# Predictions of a model fitted to DFT for known or invented materials (not calculations)

Compound; Symmetry; Theory; Result
amorphous Si87Ta13 oxynitride with 22% N; -; an ML model of a learned potential; dens. 3.2 g/cm³
hexagonal Y₅CuBi₃; P6₃/mcm; ML-DFT (r2SCAN); intraband plasma frequency 2.3 eV